# Machine-learning estimates

Q: What does ML-DD-r²SCANH with spin-orbit coupling give for Pr(SH)₂Br (space group P2₁/m) (remark: 4f levels left out)?
A: The predicted band gap is 4.27 eV.

Q: What does ML-HSE06 hybrid DFT give for Cu2RuSe4 (space group P-1)?
A: The predicted band gap is 0.00 eV.

Task: estimate the ML-HSE06 hybrid DFT result for InGaSe₂O (space group P3̄).
Answer: predicted band gap 1.83 eV

Task: estimate the ML-HSE06 hybrid DFT result for SrTeSe₂ (space group Pmn2₁).
Answer: predicted band gap 1.24 eV

Task: estimate the ML-HSE06 hybrid DFT result for Cd₂InMo₃Se₈ (space group R3̄m).
Answer: predicted band gap 1.35 eV

Task: estimate the ML-HSE06 hybrid DFT result for Ce2Te7O17Br2 (space group P2/c).
Answer: predicted band gap 2.27 eV

Q: What does ML-HSE06 hybrid DFT give for Lu₂MnTiO₆ (space group P2₁/c)?
A: The predicted band gap is 3.14 eV.

Q: What does ML-HSE06 hybrid DFT give for Ba3InO (space group C2/c)?
A: The predicted band gap is 0.00 eV.